Estimates, from a fitted model

For each compound: ML-estimated average volume per atom [Å³]; ML-estimated linear expansion coefficient [10⁻⁶/K]; ML-estimated formation enthalpy [eV per atom]; ML-estimated highest optical phonon frequency [cm⁻¹]; ML-estimated elastic modulus E [gigapascals]
Sb2Ag5F21 is 14.70 22.5 -1.69 607 35.0
SiMoP3N11 is 14.26 9.7 -0.24 1638 87
MgTeSe4 is 26.2 16.3 -0.48 272 41.2
barium zinc rhenium nitride BaZn3ReN4 is 14.48 10.4 -0.47 798 132
MgAl2GeAs4 is 23.4 4.9 -0.44 366 87
calcium thulium copper oxide CaTm2CuO5 is 12.38 9.5 -3.13 707 175
thallium indium oxide TlInO3 is 13.42 7.9 -1.36 594 141
LiNdS2O8 is 12.41 15.2 -2.35 1224 77